These notes report only estimates from a machine-learned model of what the named methods would give, not calculations or measurements. Some random noise has been added.

Q: What is the ML-estimated HSE06 pair stabilization energy (energy saved by combining two neutral defects into a neutral complex) for interstitial Ag adjacent to Zn at an interstitial site in MgO? A: 2.2 eV.
For the energy of segregation (dopant at the optimal interface site minus dopant in the semiconductor) of the Al interstitial at the junction of V5Si3 and SiGe(110) (remark: an idealized interface), ML-estimated r2SCAN yields -2.7 eV.
Turning to Te at a site normally held by Si at the Si(001) face beneath a layer of ScRu (relaxed from COD 1523180) (remark: an idealized interface), the ML-estimated r2SCAN best-site segregation energy amounts to -1.5 eV.
This section concerns a single Bi atom replacing Si at the boundary between Si(001) and a film of BaGe6 (remark: an idealized interface), whose interfacial segregation energy (energy at the preferred interface site, taking the semiconductor interior as zero) in ML-estimated r2SCAN is -1.9 eV.
The predicted relaxed separation work (lower of the values for leaving the impurity on the film or on the substrate) for Ni(001) on corundum-type Al2O3(11-20) with Al at 0.75 monolayer coverage trapped beneath the film (remark: not checked against measurements), using ML-estimated r2SCAN, is 1.7 J/m2.
Within the ML-estimated HSE06 approximation, the neutral binding energy (referenced to the two isolated neutral defects, positive if pairing is favoured) for Ta at an interstitial site and substitutional B on the In site on neighbouring sites in In0.5Ga0.5As, with In and Ga in alternate (001) planes (the real alloy is mostly random) takes the value about 1.3 eV.
Method: ML-estimated r2SCAN; property: minimum segregation energy (interface minus semiconductor interior, at the most favourable site); structure: the F interstitial in the interfacial region of Hf5Ge3 (Mn5Si3 type)/Si(111) (remark: an idealized interface); value: -2.1 eV.
If you need the neutral-state binding energy for substitutional Ge on the Ga site and an interstitial B atom on neighbouring sites in zinc-blende GaAs, ML-estimated HSE06 gives 0.4 eV.
ML-estimated HSE06 puts the neutral-state binding energy for one B atom in place of a host In atom and substitutional Al on the Ga site in adjacent positions in the InGaAs2 (P-4m2) lattice at 0.0 eV.
We consider interstitial Mo added to a monovacancy with one N substituted in its first shell in Si (Fd-3m), for which the ML-estimated HSE06 attachment energy (one extra neutral interstitial joining a neutral cluster, positive if bound) is 3.01 eV.
Result for the defect in silicon made by adding interstitial Cr to the S3V complex, ML-estimated HSE06 level, interstitial trapping energy (energy before capture minus energy after, neutral charge states throughout): about 0.9 eV.
For the best-site segregation energy (interface minus semiconductor interior) for Mg substituting for Si in the interfacial region of amorphous Mg0.8Al0.2O1.1/Si(001) (remark: an idealized interface; a learned potential made the glass), the ML-estimated r2SCAN value is about -1.0 eV.
Using ML-estimated r2SCAN+rVV10, we find that the relaxed film-substrate work of separation for Nb(110) in contact with HfO2(101) (tetragonal zirconia structure) across an interface containing 7.4e14 P atoms per square centimetre (remark: this method failed a lab check: a work of adhesion's change between two substrates) is 1.0 J/m2.
